{"formula": "Ba3Zn4O7 (barium zinc oxide)", "sg": "Immm, #71", "case": "In substituting for O (InO)", "xc": "ML-HSE06", "remark": "further charges may be stable", "charge-state transition level (+1/0) referenced to the VBM [eV]": 1.98}